Estimates, from a fitted model

Columns: ML-estimated coefficient of thermal conductivity [W/(m K)]; ML-estimated formation enthalpy [eV/atom]; ML-estimated highest phonon frequency [cm^-1]
Sc3AsSe3: 2.31 -1.77 274
Rb2Sn2S5: 0.99 -0.91 375
HfCoN: 9.0 -1.20 540
Tl9BiS6: 0.419 -0.35 269
Eu4Gd2O9: 3.64 -3.56 594
Ag3GeAs7: 1.02 0.00 278
SnZn3CoO2: 10.4 -0.94 506
KMn3Cl7: 1.28 -1.69 289
Na1.96K0.04TiTeO6: 2.63 -2.17 822
EuI3 (europium(III) iodide): 0.95 -1.50 144
Al2Rh: 43.8 -0.82 383
YHf3F15: 2.51 -4.10 648
Ca2Fe12N7: 4.73 -0.35 681
HoSbTe2O: 1.15 -1.49 412
GeTe5: 3.38 -0.05 204
rhombohedral MnAsSe3 (R-3): 3.66 -0.42 299
Ba0.95Sr0.05F2: 4.46 -4.18 277
InTe2AgO8: 3.89 -1.18 835
Ca5Ga2Sb6: 1.38 -0.85 234
Ba2Cu3Br0.03Cl1.97O4: 3.25 -1.79 586
Ba3GaSb3: 0.86 -1.03 184
RbAgSe: 0.88 -0.79 151
Li0.3Ag0.7InSe2: 0.82 -0.61 328
HfSe0.9S0.1O: 2.96 -2.68 592
BaBeCaSb2: 1.35 -0.86 446
ErSc3Cu4O10: 2.90 -2.54 720
Ca1.008Mg0.984Fe0.005Ba0.0001Mn0.0029Ti2O6: 3.01 -3.36 796
KNd2Ag3Te5: 0.61 -1.02 165
OsBr4 (Cmmm): 1.50 -0.31 293
HfPSe3: 2.98 -0.95 449
monoclinic NdEr3S6 (P2_1/m): 1.55 -2.35 343
CaDyCl5: 1.10 -2.63 290